Machine-learning estimates, not calculations

| Compound | Space group | System | Functional | Result |
|---|---|---|---|---|
| Ru | P63/mmc | Al(Ru) diffusing via V(Ru), hcp | ML-estimated r2SCAN | migration enthalpy 2.1 eV |
| In2O3 | Ia-3 | Fe_In with a neighbouring V_In, q = -2, bixbyite | ML-estimated r2SCAN | kinetic barrier to long-range diffusion 2.13 eV |
| Si | Fd-3m | mobile interstitial C [+2], diamond-cubic | ML-r2SCAN | migration energy 0.84 eV |
| rhombohedral YOF | - | diffusing Pt interstitials with charge 0 | surrogate r2SCAN | migration barrier 1.58 eV |
| SnO | P4/nmm | Pd migration by the interstitial mechanism, tetragonal, charge +2 | estimated r2SCAN | migration energy 0.96 eV |
| Al2O3 | C2/m | interstitial rhenium diffusion, θ-phase, charge 0 | ML-estimated HSE06 | rate-limiting migration barrier 0.65 eV |
| monoclinic ZrO2 | - | Te on the O site paired with a O vacancy in charge state +2 | estimated r2SCAN | migration enthalpy 2.68 eV |
| wurtzite BeO | - | interstitial N [+3] | ML-r2SCAN | migration barrier 2.36 eV |